Rough figures, taken from calculations and perturbed at random

HfO2 (space group Pca21), one Si atom in place of a host Hf atom in the first coordination shell of one F atom in place of a host O atom / approximate HSE06 / stabilization energy of the pair in F_O(+1) + Si_Hf(-2) → F_O–Si_Hf(-1) 0.69 eV
monoclinic ZrO2 (space group P21/c), Sc_Zr substitutional defect adjacent to substitutional Ge on the Zr site / approximate HSE06 / fixed-charge binding energy for Ge_Zr(-2) + Sc_Zr(-1) → Ge_Zr–Sc_Zr(-3) -0.98 eV